These calculated values have been blurred a little, so none is exact.

Q: What is the approximate r²SCAN+rVV10 with HSE06 band edges barrier height for holes going from HfSe₂ to BiBrTe for BiBrTe on HfSe2 (remark: this method failed a lab check: barrier for holes)? A: 0.3 eV.
The approximate r²SCAN (VASP, unrelaxed, cutoff ev: 500, datasets: semicore) ΔE_seg (bulk reference) for a substitutional gallium dopant at the amorphous-Ti₀.₅₀Si₀.₅₀-on-Si contact (wide sample 9, atomic layer 1, Si site 5, neighbouring atoms: 2 Ti and 3 Si) is -1.22 eV.
Entry for S on Ge's site next to a vacancy of Ge in diamond-cubic Ge (Fd-3m): approximate r²SCAN pairing energy ((S_{Ge}–V_{Ge})⁻¹ from S_{Ge}⁺¹ + V_{Ge}⁻², > 0 is attractive) = about 1.8 eV.
Method: approximate HSE; property: bulk-to-interface segregation energy ΔE_seg (GaAs bulk reference); structure: N replacing As at the interface between Al₀.₂₅Ga₀.₇₅As and the GaAs(001) substrate (impurity sheet density 1.56×10¹⁴ cm⁻²); value: -0.3 eV.
When the V_{O}-W_{Hf} complex in ordered Hf₀.₅Zr₀.₅O₂ (Pc, ordered alloy phase) is treated with approximate HSE, the charge-state transition level (0/-2) under the CBM is 1.21 eV.
The charge-state transition level (+6/+4) referenced to the VBM for the Ta_{Hf}-N_{O} complex in ferroelectric orthorhombic HfO₂ (remark: the host may rearrange around N_O–Ta_Hf(+6); N_O–Ta_Hf(+6) may not be converged), according to approximate r²SCAN, is 0.13 eV.
For a system consisting of the junction between Al₀.₈₇₅In₀.₁₂₅As and AlAs, strained to GaAs (001), the approximate HSE06 + spin-orbit coupling barrier height for holes going from In₀.₁₂₅Al₀.₈₇₅As to AlAs is 0.02 eV.
Approximate r²SCAN+rVV10 with HSE06 band edges barrier height for electrons going from AlGaN₂ to SnO₂ for SnO₂ (110) on an AlGaN₂ (010) [wurtzite (10-10)] substrate: about -2.36 eV.
The pairing energy (neutral defects, > 0 is attractive) for the P_{N}-Ca_{Ga} complex in GaN (remark: Ca_Ga–P_N can rearrange into a lower defect), according to approximate HSE, is 0.3 eV.
Note that the approximate r²SCAN E_seg at the most stable site for Nb in Co at 650 K is about -1.35 eV.
For reference, the approximate HSE shift of the VBO and CBO (In₀.₅Ga₀.₅As − InP) for Sc in place of Ga or In at the interface of In0.5Ga0.5As on InP(001) (1.43×10¹⁴ per cm²) is -0.01 eV.
In the case of the V_{Ge}-B_{Ge} complex in zinc-blende Si₀.₅Ge₀.₅ (ordered alloy phase) (remark: B_Ge–v_Ge(0) can rearrange into a lower defect; v_Ge(0) can rearrange into a lower defect), the pairing energy ((B_{Ge}–V_{Ge})⁰ from B_{Ge}⁻¹ + V_{Ge}⁰ + h⁺, > 0 is attractive) from approximate HSE is about 0.49 eV.
If you need the charge-state transition level (-1/-2) referenced to the VBM for the Li_{Al}-Li_{Al} complex in AlN (remark: Li_Al–Li_Al can rearrange into a lower defect), approximate PBE0 gives 2.38 eV.
